Machine-learned estimates follow: all values approximate what the named method would give, and none is a calculation or measurement. Some random noise has been added.

Estimated HSE predicts the pair binding energy (neutral defects, energy released on pairing) for a complex of a substitutional rhenium atom and a substitutional ruthenium atom in diamond-cubic Ge (Fd-3m) to be 1.0 eV.
We report the estimated HSE complex binding energy (energy cost of separating the pair) for neutral defects for a complex of a C interstitial and a substitutional Sn atom in α-Ge as 0.5 eV.
With the estimated HSE functional, the binding energy (positive if they attract) (between neutral defects) for Pt at the Si position complexed with Li at the Ge position in zinc-blende Si₀.₅Ge₀.₅ (F-43m, alloy with ordered site occupancy) works out to 2.5 eV.
Question: For diamond cubic Si (Fd-3m, #227) containing an extra O atom between lattice sites attached to a vacancy with four C on neighbouring lattice sites (remark: all defects neutral), what is the binding energy of the added interstitial in estimated HSE? Answer: -0.10 eV.
Note on a dopant-vacancy complex of composition CB2V in diamond-cubic Ge (Fd-3m): overall cluster binding energy (all species neutral, positive when more stable than the fully separated parts) with estimated HSE is 0.30 eV.
Checked the estimated HSE Eb for neutral defects (energy cost of separating the pair) for a Mo–Br defect pair (Mo_i–Br_Si) in Si and got 1.6 eV.
